Estimated by a model fitted to DFT

1. wurtzite AlN in P63mc, interstitial Cr next to interstitial K: surrogate HSE06 binding energy of the complex formed via Cr_i(+3) + K_i(+1) → Cr_i–K_i(+4) -1.18 eV
2. β-Ga2O3, N substituting for O beside Ba on the Ga site: ML-HSE06 binding energy (positive if they attract) (Ba_Ga(+1) + N_O(+2) → Ba_Ga–N_O(+3)) 2.16 eV